formula & method & remark & hole barrier from the first layer into the second [eV] \\
\hline
Ga$_{0.1875}$In$_{0.8125}$As/GaSb$_{0.5}$As$_{0.5}$ heterojunction, coherently strained to (110)-oriented InP & ML-HSE06+SOC & this method failed a lab check & -0.3 \\
Al0.125Ga0.875P/CdS0.75Se0.25 on In0.5625Ga0.4375As(110) & ML-HSE06+SOC & this method failed a lab check & 1.0 \\
Ga$_{0.5}$Al$_{0.5}$As/Ga$_{0.25}$In$_{0.75}$P heterojunction, coherently strained to (110)-oriented GaAs & ML-HSE06+SOC & this method failed a lab check & 0.1 \\
In$_{0.3125}$Al$_{0.3125}$Ga$_{0.375}$As$_{0.3125}$Sb$_{0.6875}$/In$_{0.4375}$Al$_{0.5625}$As$_{0.625}$Sb$_{0.375}$ heterojunction, coherently strained to (001)-oriented InAs & ML-HSE06+SOC & this method failed a lab check & 0.3 \\
Ga$_{0.25}$Al$_{0.75}$P/Al$_{0.9375}$In$_{0.0625}$P heterojunction, coherently strained to (001)-oriented AlP$_{0.9375}$Sb$_{0.0625}$ & ML-HSE06+SOC & this method failed a lab check & 0.1 \\
Hg$_{0.125}$Mg$_{0.875}$S$_{0.9375}$Se$_{0.0625}$/Ga$_{0.5}$Al$_{0.5}$As heterojunction, coherently strained to (001)-oriented In$_{0.4375}$Al$_{0.5625}$P & ML-HSE06+SOC & this method failed a lab check & -1.8 \\
GaAs/AlSb heterojunction, coherently strained to (001)-oriented AlAs$_{0.8125}$Sb$_{0.1875}$ & ML-HSE06+SOC & this method failed a lab check & -0.5 \\
Ga$_{0.875}$Al$_{0.125}$As/In$_{0.125}$Ga$_{0.875}$As$_{0.5625}$P$_{0.4375}$ heterojunction, coherently strained to (001)-oriented GaAs & ML-HSE06+SOC & this method failed a lab check & 0.1 \\
InAs/In$_{0.3125}$Ga$_{0.6875}$As$_{0.125}$P$_{0.8125}$Sb$_{0.0625}$ heterojunction, coherently strained to (110)-oriented Ge & ML-HSE06+SOC & this method failed a lab check & 0.6 \\
Ga$_{0.6875}$In$_{0.3125}$P/Ga$_{0.0625}$Al$_{0.9375}$As heterojunction, coherently strained to (001)-oriented GaAs & ML-HSE06+SOC & this method failed a lab check & 0.1 \\
In$_{0.1875}$Al$_{0.3125}$Ga$_{0.5}$P/AlP$_{0.5}$As$_{0.5}$ heterojunction, coherently strained to (001)-oriented GaP & ML-HSE06+SOC & this method failed a lab check & 0.1 \\
InSb$_{0.1875}$As$_{0.8125}$/Ga$_{0.375}$In$_{0.625}$As heterojunction, coherently strained to (001)-oriented In$_{0.3125}$Ga$_{0.6875}$As & ML-HSE06+SOC & this method failed a lab check & 0.4 \\